Machine-learning estimates, not calculations

Compound  Functional  Remark  Work of separation W$_{sep}$ [J m⁻²]
AgMg(110)/thorium dioxide (111)  surrogate r²SCAN+rVV10  this method failed a lab check: a work of adhesion's change between two substrates  0.8
tetragonal Ba$_2$HfS$_4$(001) with a monoclinic HZO(001) [ferroelectric hafnia (100)] overlayer  surrogate r²SCAN+rVV10  -  1
hexagonal SrAs(10$\bar{1}$0) with a hexagonal Ti$_3$Se$_4$(10$\bar{1}$0) overlayer  surrogate r²SCAN+rVV10  this method failed a lab check: work of separation  1.4
Pm-3m ScPt(110) on P6/mmm SrPd5(0001)  surrogate r²SCAN+rVV10  -  3.7
hexagonal magnesium diboride (10$\bar{1}$1) with a cubic Sc$_3$InN(110) overlayer  surrogate r²SCAN+rVV10  -  2
orthorhombic ZrPtGe(101) with a cubic cobalt aluminide (110) overlayer  surrogate r²SCAN+rVV10  -  3.6
cubic silicon(100) with a cubic cesium lead chloride (100) overlayer  surrogate r²SCAN+rVV10  -  0.5
monoclinic cobalt monogermanide (110) with a tetragonal Cr$_5$B$_3$(101) overlayer  surrogate r²SCAN+rVV10  -  4.5
I41/amd MoB(001) on Cmce Ga(100)  surrogate r²SCAN+rVV10  -  2.6
tetragonal calcium hydride bromide (001) with a cubic YPt$_2$(111) overlayer  surrogate r²SCAN+rVV10  this method failed a lab check: work of separation  0.5
cubic yttrium platinum antimonide (100) with an orthorhombic tantalum monoboride (010) overlayer  surrogate r²SCAN+rVV10  this method failed a lab check: work of separation  3.2
cubic ruthenium disulfide (100) with a cubic carbon(100) overlayer  surrogate r²SCAN+rVV10  -  3.3
Pna21 BeSiN2(100) on P42/nmc HfO2(101)  surrogate r²SCAN+rVV10  -  2.2
cubic molybdenum(110) with an orthorhombic Ta$_5$B$_6$(111) overlayer  surrogate r²SCAN+rVV10  -  4.8
orthorhombic germanium selenide (001) with a tetragonal Pd$_4$Se(100) overlayer  surrogate r²SCAN+rVV10  this method failed a lab check: work of separation  1.9
titanium(0001)/ruthenium dioxide (100)  surrogate r²SCAN+rVV10  this method has passed no lab check, and failed one on pairs that react  7.7
hexagonal holmium(10$\bar{1}$0) with a cubic trichromium silicide (100) overlayer  surrogate r²SCAN+rVV10  -  3.6
orthorhombic zirconia(100) with a tungsten(110) [Im$\bar{3}$m] overlayer  surrogate r²SCAN+rVV10  this method failed a lab check: work of separation  2.1
Cmcm ScGe(010) on P-4m2 HgCdTe2(100) [zincblende (110)]  surrogate r²SCAN+rVV10  this method failed a lab check: work of separation  1.2
Fm-3m Rh2P(111) on P6/mmm CoSn(0001)  surrogate r²SCAN+rVV10  -  2.9
P63/mmc TiSe(10-10) on Pm-3m LaSn3(100)  surrogate r²SCAN+rVV10  -  1
tetragonal niobium arsenide (101) with a tetragonal VNi$_3$(112) overlayer  surrogate r²SCAN+rVV10  -  3.7
tetragonal copper zinc germanium selenide (101) with a tetragonal manganese dioxide (110) overlayer  surrogate r²SCAN+rVV10  -  1.2
Pm-3n Nb3Pt(100) on Fm-3m LaS(100)  surrogate r²SCAN+rVV10  -  2.2